Machine-learning estimates, not calculations

formula	space group	case	functional	result
germanium	-	nearest-neighbor pair of Zn substituting for Ge and Pd substituting for Ge	ML-predicted HSE06	E_B (neutral) 1.13 eV
c-BN	-	interstitial C atom immediately neighbouring one Lu atom in place of a host B atom	ML-predicted HSE06	binding energy of the neutral pair 1.07 eV
bixbyite In2O3	-	Mo occupying one In site and Ta occupying one In site side by side	ML-estimated HSE06	binding energy (positive if they attract) (between neutral defects) -0.57 eV
zinc-blende InP	F-43m	boron replacing an indium atom next to a beryllium atom occupying an indium site	ML-estimated HSE06	binding energy for B_In(0) + Be_In(-1) → B_In–Be_In(-1) -0.16 eV
4H-SiC	-	nearest-neighbour pair of one Sc atom in place of a host Si atom and one Li atom in an interstitial position	ML-estimated HSE06	binding energy, neutral complex from neutral partners 3.66 eV
zinc-blende GaAs	-	In on Ga's site next to Sr on Ga's site	ML-HSE06	binding energy (positive if they attract) (In_Ga(0) + Sr_Ga(+1) → In_Ga–Sr_Ga(+1)) 0.02 eV
m-ZrO2	-	single Be atom replacing Zr next to Si on the Zr sublattice	ML-predicted HSE06	binding energy evaluated at mid-gap 0.74 eV
wurtzite GaN	P63mc	copper on the gallium site next to substitutional scandium on the gallium sublattice	ML-predicted HSE06	binding energy (positive if they attract) (Cu_Ga(0) + Sc_Ga(0) → Cu_Ga–Sc_Ga(0)) 0.08 eV